Estimates for ideal, clean interfaces

Q: What does ML-predicted r²SCAN+rVV10 give for P63/mmc Ti3Al(20-21) on Im-3m Ta(110)?
A: The work of separation is 4.24 J/m².

Q: What does ML-predicted r²SCAN+rVV10 give for Au(100)/InP(100) (remark: this method failed a lab check: work of separation)?
A: The work of separation is 2.11 J/m².